Estimates for ideal, clean interfaces

* TaN(100) [Fm-3m]/Cs<sub>2</sub>S<sub>3</sub>(010) [Cmc2<sub>1</sub>] junction: ML-r²SCAN+rVV10 (remark: this method failed a lab check: work of separation) work of separation (WoS) 0.64 J/m²
* MoO<sub>2</sub>(100) [P2<sub>1</sub>/c]/NbIr<sub>3</sub>(111) [Pm-3m] junction: ML-r²SCAN+rVV10 work of separation (WoS) 2.7 J/m²
* Zr<sub>3</sub>Ge(100) [P4<sub>2</sub>/n]/YB<sub>12</sub>(100) [Fm-3m] junction: ML-r²SCAN+rVV10 work of separation (WoS) 4.95 J/m²
* Ti<sub>3</sub>AlN(100) [Pm-3m]/Mo<sub>3</sub>Si(110) [Pm-3n] junction: ML-r²SCAN+rVV10 work of separation (WoS) 3.93 J/m²
* PtSn(10-10) [P6<sub>3</sub>/mmc]/Mn<sub>3</sub>Ga(001) [I4/mmm] junction: ML-r²SCAN+rVV10 work of separation (WoS) 2.43 J/m²
* P-6m2 NbN(10-10) on Fm-3m LaBi(100): ML-r²SCAN+rVV10 work of separation (WoS) 1.42 J/m²
* Fd-3m YRh2(110) on Fm-3m HfN(100): ML-r²SCAN+rVV10 work of separation (WoS) 3.16 J/m²
* Co(0001) [P6<sub>3</sub>/mmc]/TiW(111) [Fd-3m] [bcc (111)] junction: ML-r²SCAN+rVV10 work of separation (WoS) 4.09 J/m²
* IrGe(001) [Pnma]/YTaO<sub>4</sub>(001) [P2/c] junction: ML-r²SCAN+rVV10 (remark: this method failed a lab check: work of separation) work of separation (WoS) 0.99 J/m²
* AgGaTe<sub>2</sub>(101) [I-42d]/YNiSb(110) [F-43m] junction: ML-r²SCAN+rVV10 work of separation (WoS) 1.32 J/m²
* V<sub>3</sub>Sn(110) [Pm-3n]/Cu<sub>2</sub>O(110) [Pn-3m] junction: ML-r²SCAN+rVV10 (remark: this method failed a lab check: work of separation) work of separation (WoS) 4.31 J/m²
* ThRh<sub>3</sub>(110) [Pm-3m]/Ba<sub>3</sub>As<sub>14</sub>(010) [P2<sub>1</sub>/c] junction: ML-r²SCAN+rVV10 (remark: this method failed a lab check: work of separation) work of separation (WoS) 3.02 J/m²
* Cs<sub>2</sub>TeBr<sub>6</sub>(111) [Fm-3m]/RbHoS<sub>2</sub>(0001) [R-3m] junction: ML-r²SCAN+rVV10 work of separation (WoS) 0.28 J/m²
* TbMg(110) [Pm-3m]/RuSi(110) [P2<sub>1</sub>3] junction: ML-r²SCAN+rVV10 (remark: this method failed a lab check: work of separation) work of separation (WoS) 3.2 J/m²
* Fm-3m Rh(100) on P4/mmm CuAu(101): ML-r²SCAN+rVV10 work of separation (WoS) 3.58 J/m²
* ScAl<sub>3</sub>(110) [Pm-3m]/RbHoS<sub>2</sub>(10-14) [R-3m] junction: ML-r²SCAN+rVV10 (remark: this method failed a lab check: work of separation) work of separation (WoS) 1.07 J/m²
* TaB(111) [Cmcm]/TiC(100) [Fm-3m] junction: ML-r²SCAN+rVV10 work of separation (WoS) 3.35 J/m²
* Bi<sub>4</sub>Se<sub>3</sub>(0001) [R-3m]/VIr<sub>3</sub>(100) [Pm-3m] junction: ML-r²SCAN+rVV10 work of separation (WoS) 2.63 J/m²
* Im-3m Mo(100) on I41md TaAs(001): ML-r²SCAN+rVV10 work of separation (WoS) 4.89 J/m²
* Fd-3m TiW(100) [bcc (100)] on P4/mmm CuAu(001): ML-r²SCAN+rVV10 work of separation (WoS) 4.23 J/m²
* LaSb<sub>5</sub>O<sub>12</sub>(10-14) [R-3m]/CsBr(110) [Pm-3m] junction: ML-r²SCAN+rVV10 work of separation (WoS) 0.46 J/m²
* LaS(100) [Fm-3m]/VB<sub>2</sub>(10-12) [P6/mmm] junction: ML-r²SCAN+rVV10 work of separation (WoS) 2.25 J/m²
* R-3m Ge4As2Te7(0001) on P-3m1 La2O2Se(0001): ML-r²SCAN+rVV10 work of separation (WoS) 0.45 J/m²
* Mo<sub>2</sub>GaC(10-12) [P6<sub>3</sub>/mmc]/YZn(110) [Pm-3m] junction: ML-r²SCAN+rVV10 work of separation (WoS) 3.08 J/m²
* ZrRh<sub>3</sub>(100) [Pm-3m]/ZrRu(110) [Pm-3m] junction: ML-r²SCAN+rVV10 work of separation (WoS) 4.59 J/m²
* I41/amd Zr9S2(001) on Fm-3m Pd(100): ML-r²SCAN+rVV10 work of separation (WoS) 5.08 J/m²
* Ni<sub>2</sub>In<sub>3</sub>(0001) [P-3m1]/NdHg(110) [Pm-3m] junction: ML-r²SCAN+rVV10 work of separation (WoS) 1.95 J/m²
* NbN(10-11) [P-6m2]/BaMg<sub>2</sub>P<sub>2</sub>(0001) [P-3m1] junction: ML-r²SCAN+rVV10 (remark: this method failed a lab check: work of separation) work of separation (WoS) 2.25 J/m²
* MgAu(110) [Pm-3m]/PtGe<sub>2</sub>(101) [Pnnm] junction: ML-r²SCAN+rVV10 work of separation (WoS) 1.96 J/m²
* P63/mmc NbSe2(0001) on Fd-3m HfMo2(111): ML-r²SCAN+rVV10 work of separation (WoS) 2.73 J/m²
* MoN(10-11) [P6<sub>3</sub>mc]/V<sub>2</sub>GaC(0001) [P6<sub>3</sub>/mmc] junction: ML-r²SCAN+rVV10 work of separation (WoS) 4.83 J/m²
* Nb<sub>3</sub>Au(111) [Pm-3n]/ZrO<sub>2</sub>(101) [P4<sub>2</sub>/nmc] junction: ML-r²SCAN+rVV10 (remark: this method failed a lab check: work of separation) work of separation (WoS) 2.24 J/m²